Values estimated by a neural network for real and hypothetical materials (not calculations).

- Ti4ZnNd [P4/mcc]: ML-r2SCAN Im(ε) at 633 nm 22.4
- BaCa4Zn2 [Cmmm]: ML-r2SCAN Im(ε) at 633 nm 6.8
- Li1 Pu3 S2 [Immm, orthorhombic]: ML-r2SCAN Im(ε) at 633 nm 13.9
- Al1 Hf2 Rh1 [Fm-3m, cubic]: ML-r2SCAN Im(ε) at 633 nm 15.9
- Mg1 Zn2 Zr2 [Cmmm, orthorhombic]: ML-r2SCAN Im(ε) at 633 nm 21.9
- La1 Pt6 Sb2 [C2/m, monoclinic]: ML-r2SCAN Im(ε) at 633 nm 20.0
- B3 Hf6 Ir4 Pd3 Ru8 [Pmmm, orthorhombic]: ML-r2SCAN Im(ε) at 633 nm 20.5
- Rh1 W2 [I4/mmm, tetragonal]: ML-r2SCAN Im(ε) at 633 nm 35.5
- Al1 In3 Pt12 [P4/mmm, tetragonal]: ML-r2SCAN Im(ε) at 633 nm 38.2
- Al8Ni24Te3Pd8S [I4/m]: ML-r2SCAN Im(ε) at 633 nm 20.3
- C4 Mo4 Ta1 [I4/m, tetragonal]: ML-r2SCAN Im(ε) at 633 nm 26.0
- Au1 Ru1 Y2 [Fm-3m, cubic]: ML-r2SCAN Im(ε) at 633 nm 13.4
- Mn1 Rh3 V2 [Cmmm, orthorhombic]: ML-r2SCAN Im(ε) at 633 nm 41.9
- HfMn2C2 [P-1]: ML-r2SCAN Im(ε) at 633 nm 19.9
- Sc3TaIr4 [I4/mmm]: ML-r2SCAN Im(ε) at 633 nm 15.3
- Ag2 Ca3 Co4 [C2/m, monoclinic]: ML-r2SCAN Im(ε) at 633 nm 16.4